A fitted model's guesses for known or invented materials:

amorphous Fe64Sr14Nb11C11 was studied in ML-r2SCAN meta-GGA (remark: a learned potential made the glass), where its energy of formation from the elements equals 0.21 eV per atom.
A neutral O vacancy in Na2HfO3 in C2/m (O-rich) was studied in ML-r2SCAN meta-GGA, where its E_form equals 7.10 eV.
Pd(001) on ZrN(110) (rock salt structure) was studied in ML-r2SCAN+rVV10 (remark: this method failed a lab check), where its work of separation (WoS) equals 3.87 J/m².
a film of FeIr on SiO2 was studied in ML-r2SCAN meta-GGA (remark: a learned potential made the glass), where its unrelaxed W_ad equals 0.89 J/m².